Estimates from a network trained on simulations for possibly hypothetical materials.

At the ML-r2SCAN with HSE06 band edges level, the Ta2Co/Ge(001) interface (remark: this method failed a lab check) shows a barrier height ΦBn of 0.58 eV.

According to ML-r2SCAN with HSE06 band edges, the ScAu/ZnSe(110) interface (remark: this method failed a lab check) has a barrier height ΦBn of 0.52 eV.